Estimated by a model fitted to DFT

bixbyite Y2O3, vacancy-mediated Ti_Y (V_Y partner) in charge state -4 | estimated r2SCAN | rate-limiting migration barrier: 2.45 eV
SiC (space group P63mc), I on interstitial sites in charge state +1, 4H | ML-HSE06 | rate-limiting migration barrier: 1.81 eV
La2O3 (space group P-3m1), +1 state of Pd atom at an interstitial site, hexagonal | ML-predicted r2SCAN | hopping barrier for long-range diffusion: 0.78 eV
BAs (space group F-43m), Ge_int, q = 0, zinc-blende | ML-HSE06 | migration barrier: 1.42 eV
CdTe (space group F-43m), +4 state of mobile interstitial Ta, zinc-blende | estimated HSE06 | kinetic barrier to long-range diffusion: 1.46 eV
ZrO2 (space group P21/c), Zn migration by the interstitial mechanism, monoclinic, charge 0 | ML-r2SCAN | diffusion barrier: 2.2 eV
GeO2 (space group P42/mnm), C migration by the vacancy mechanism, rutile, on O's site, paired with a vacancy of O, charge +2 | surrogate r2SCAN | migration barrier: 2.57 eV
In2O3, +2 state of interstitial Cr, bixbyite | estimated r2SCAN | migration barrier: 1.16 eV
LaAlO3 (space group R-3c), N migration by the interstitial mechanism, rhombohedral, charge +1 | surrogate r2SCAN | energy barrier for diffusion (excluding formation): 1.97 eV
CaF2 (space group Fm-3m), Ge migration by the interstitial mechanism, fluorite-type, charge +2 | ML-HSE06 | migration barrier: 1.72 eV
hafnon, HfSiO4, vacancy-assisted P on O sites (with V_O) carrying total charge -1 | ML-predicted r2SCAN | migration energy: 3.99 eV
zinc-blende GaSb, Cd interstitial in charge state 0 | surrogate HSE06 | energy barrier for diffusion (excluding formation): 0.81 eV